Approximate values: calculated results with some random noise added.

Within approximate HSE06, the transition level above valence band (+1/0) for La on Zr's site in ZrSiO4 (I41/amd) comes to 0.1 eV.
The transition level above valence band (+2/+1) for a H–vacancy defect pair (H_i–v_Sc) in cubic scandium oxide (remark: the host may rearrange around v_Sc–H_i(+2); the host may rearrange around v_Sc–H_i(+1)), according to approximate HSE06, is 1.18 eV.
Entry for C on O's site next to Ga on Zr's site in monoclinic ZrO2 (P21/c): approximate HSE06 transition level above valence band (+2/+1) = 3.22 eV.
With the approximate HSE06 functional, the transition level above valence band (+1/0) for S on C's site in 4H-SiC (P63mc) works out to 2.8 eV.
Estimated transition level above valence band (-1/-2) for an In–Ga defect pair (In_Si–Ga_Si) in c-silicon (approximate r2SCAN): 1.09 eV.
For the transition level above valence band (-1/-3) of an O–B defect pair (O_i–B_Si) in beta-silicon nitride (remark: the host may rearrange around B_Si–O_i(-3); B_Si–O_i can rearrange into a lower defect), approximate PBE0 yields about 3.43 eV.
Next is Al on Sc's site in cubic Sc2O3 (Ia-3), where approximate r2SCAN puts the transition level above valence band (+1/0) at -0.46 eV.
The table lists the approximate r2SCAN transition level above valence band (+5/+3) for a H–C defect pair (H_i–C_O) in HZO (Pc, ordered alloy phase) as 1.31 eV.
